Task: estimate the ML-r2SCAN meta-GGA result for a (210) slab of H (space group Pa-3, cubic).
Answer: surface energy 0.48 J/m²